A fitted model's guesses for real and hypothetical materials:

crystal, space group, method, lowest bare plasma energy over all polarisations [eV]
intermetallic Ca2NiAg2, Immm, ML-r2SCAN, 3.96
intermetallic ZnBaAg6, P-6m2, ML-r2SCAN, 4.15
intermetallic MoFe3Al8, P4/mmm, ML-r2SCAN, 1.30
SnGe2BiPd3, Cmcm, ML-r2SCAN, 4.57
intermetallic MgCuBi2, P4/nmm, ML-r2SCAN+rVV10, 4.41
cobalt copper nickel oxide Co21Cu8Ni32O3, P-6m2, ML-r2SCAN, 4.12
intermetallic Zn3Bi, P42/nmc, ML-r2SCAN, 6.57
intermetallic Ce5In3, Pbam, ML-r2SCAN, 1.29
tantalum carbide Ta15C13, Immm, ML-r2SCAN, 3.41
vanadium aluminum germanide V2Al5Ge5, Cmcm, ML-r2SCAN, 1.89
scandium palladium aluminum silicide Sc3PdAl3Si2, P-62m, ML-r2SCAN, 2.70
yttrium cobalt palladium germanide YCoPdGe2, I-4m2, ML-r2SCAN, 3.29